Surrogate-model predictions

hexagonal NbSi2 (0001)/orthorhombic V2MoO8 (010) junction
functional: surrogate r2SCAN+rVV10
remark: this method failed a lab check: work of separation
work of separation (WoS): 2.21 J/m^2

orthorhombic InBr (010)/defect chalcopyrite ZnIn2Te4 (100) junction
functional: surrogate r2SCAN+rVV10
work of separation (WoS): 0.29 J/m^2

CaSnO3 (001) with a Sc (0001) overlayer
functional: surrogate r2SCAN+rVV10
remark: this method failed a lab check: a work of adhesion's change between two substrates
interfacial cleavage energy: 5.09 J/m^2

P3112 V6C5(0001) on P-31m Ta2N(0001)
functional: surrogate r2SCAN+rVV10
work of separation (WoS): 7.1 J/m^2

orthorhombic Cu2CdGeS4 (010)/wurtzite-stannite Cu2HgSiS4 (010) junction
functional: surrogate r2SCAN+rVV10
work of separation (WoS): 0.78 J/m^2

Im-3m Mo(110) on P42/nmc Nb4O5(201)
functional: surrogate r2SCAN+rVV10
work of separation (WoS): 3.12 J/m^2

monoclinic TaON (100)/orthorhombic CaTiO3 (100) junction
functional: surrogate r2SCAN+rVV10
work of separation (WoS): 1.37 J/m^2

CsCl-type ErMg (100)/tetragonal Rb2HgO2 (001) junction
functional: surrogate r2SCAN+rVV10
remark: this method failed a lab check: work of separation
work of separation (WoS): 1.07 J/m^2

orthorhombic Cd2GeAs4 (100)/trigonal Ge2Sb2Te5 (0001) junction
functional: surrogate r2SCAN+rVV10
work of separation (WoS): 0.39 J/m^2

P6/mmm NdGa2(0001) on P42/nmc ZrO2(001)
functional: surrogate r2SCAN+rVV10
remark: this method failed a lab check: work of separation
work of separation (WoS): 1.8 J/m^2

hexagonal NiAs (10-11)/ζ-Fe2N-type W2C (101) junction
functional: surrogate r2SCAN+rVV10
work of separation (WoS): 3.65 J/m^2

face-centered cubic Rh (100)/SnSe (100) (Pnma) junction
functional: surrogate r2SCAN+rVV10
remark: this method failed a lab check: work of separation
work of separation (WoS): 2.17 J/m^2

CaCu5-type YCo5 (10-10)/tetragonal Ta2B (101) junction
functional: surrogate r2SCAN+rVV10
work of separation (WoS): 5.32 J/m^2

Fd-3m YRh2(100) on I41/a CaWO4(001)
functional: surrogate r2SCAN+rVV10
remark: this method failed a lab check: work of separation
work of separation (WoS): 1.59 J/m^2

hexagonal MoC (10-11)/orthorhombic Cu3AsS4 (010) junction
functional: surrogate r2SCAN+rVV10
remark: this method failed a lab check: work of separation
work of separation (WoS): 2.93 J/m^2

hexagonal Ho (0001)/orthorhombic YGe (010) junction
functional: surrogate r2SCAN+rVV10
work of separation (WoS): 2.41 J/m^2